Machine-learning estimates, not calculations

surrogate HSE06 gives Al at the Hf position complexed with Se at the O position in m-HfO2 (remark: shallow levels aren't counted) an ε(-/+) − E_v of 2.26 eV.
surrogate r²SCAN predicts that Ga_i diffusion in wurtzite AlN (q = -1) has a migration barrier of 1.28 eV.
ML-HSE06 predicts that F at the Te position complexed with Co at an interstitial site in ZnTe [F-43m] has an E_bind ((F_Te–Co_i)^{0} formed from F_Te^{-} + Co_i^{+}, energy cost of separating the pair) of 0.99 eV.
ML-estimated HSE06 predicts that S on As's site next to Si on As's site in cubic BAs [F-43m] has an E_bind (neutral defects, energy cost of separating the pair) of 2.29 eV.
ML-estimated HSE06 predicts that P at the Si position complexed with vanadium at an interstitial site in 4H-SiC has an E_bind ((P_Si–vanadium_i)^{0} formed from P_Si^{+} + vanadium_i^{-}, energy cost of separating the pair) of 1.03 eV.
ML-predicted HSE06 predicts that Li at the Zn position complexed with Mg at the Ga position in ZnGaInO4 [P2/m] (long-range-ordered alloy) (remark: shallow levels aren't counted) has an ε(2-/-) − E_v of 1.12 eV.
ML-predicted HSE06 predicts that Br at the N position complexed with Hf at the Si position in β-Si3N4 (remark: shallow levels aren't counted) has an E_c − ε(+/2+) of 2.79 eV.
ML-predicted HSE06 gives Ta at the Zr position complexed with Fe at an interstitial site in ordered Hf0.5Zr0.5O2 [Pc] (long-range-ordered alloy) (remark: shallow levels aren't counted) an ε(5-/4-) − E_v of 5.55 eV.
surrogate HSE06 gives N at the O position complexed with Li at an interstitial site in hexagonal La2O3 [P-3m1] an E_bind ((N_O–Li_i)^{+} formed from N_O^{0} + Li_i^{+}, energy cost of separating the pair) of 0.02 eV.
ML-HSE06 gives Si_i diffusion in zinc-blende AlAs (q = 0) a migration barrier of 0.91 eV.
surrogate HSE06 predicts that Ga on Zn's site next to interstitial Li in zinc-blende ZnS [F-43m] has an E_bind ((Ga_Zn–Li_i)^{0} formed from Ga_Zn^{-} + Li_i^{+}, energy cost of separating the pair) of 0.98 eV.
ML-estimated HSE06 gives diffusion of Ga-site Mo via Ga vacancies in β-Ga2O3 (q = 0) a migration barrier of 2.87 eV.
surrogate HSE06 gives C at the Cd position complexed with In at the Cd position in zinc-blende CdTe [F-43m] (remark: shallow levels aren't counted) an ε(+/3+) − E_v of 0.62 eV.
estimated HSE06 gives Fe at the Zn position complexed with Si at the Zn position in wurtzite ZnO (remark: shallow levels aren't counted) an ε(2+/3+) − E_v of 0.82 eV.
ML-estimated HSE06 gives Se on O's site next to Zr on In's site in bixbyite In2O3 [Ia-3] an E_bind ((Se_O–Zr_In)^{7+} formed from Se_O^{6+} + Zr_In^{+}, energy cost of separating the pair) of -1.62 eV.
ML-HSE06 gives Al at the In position complexed with a P-on-In antisite defect in cubic InP [F-43m] an E_bind (E_F at the VBM, energy cost of separating the pair) of -0.03 eV.
estimated r²SCAN predicts that Sr migration by the interstitial mechanism in InGaAs2 [P-4m2] (ordered zinc-blende, charge +2) has a migration barrier of 1.27 eV.
surrogate HSE06 gives Cl at the O position complexed with Mo at the Hf position in hafnon (HfSiO4) an E_bind ((Cl_O–Mo_Hf)^{3+} formed from Cl_O^{+} + Mo_Hf^{2+}, energy cost of separating the pair) of -0.55 eV.
estimated HSE06 predicts that Sb at the Ca position complexed with Be at an interstitial site in CaF2 [Fm-3m] (remark: shallow levels aren't counted) has an ε(+/3+) − E_v of 5.04 eV.
ML-HSE06 gives Al on Sc's site next to Na on Sc's site in cubic Sc2O3 [Ia-3] an E_bind ((Al_Sc–Na_Sc)^{0} formed from Al_Sc^{0} + Na_Sc^{0}, energy cost of separating the pair) of 0.8 eV.
surrogate HSE06 gives Ca at the La position complexed with N at the O position in rhombohedral AlLaO3 (remark: shallow levels aren't counted) an ε(3+/4+) − E_v of 0.2 eV.
ML-predicted HSE06 predicts that As on Al's site next to Lu on Al's site in α-Al2O3 [R-3c] (remark: shallow levels aren't counted) has an E_c − ε(2-/0) of 2.22 eV.
estimated HSE06 gives the O self-interstitial complexed with vanadium at an interstitial site in rutile SnO2 an E_bind (E_F at the VBM, energy cost of separating the pair) of -0.64 eV.
ML-predicted HSE06 predicts that substitutional Al complexed with substitutional Au in diamond cubic Si (remark: shallow levels aren't counted) has an ε(2-/-) − E_v of 1.09 eV.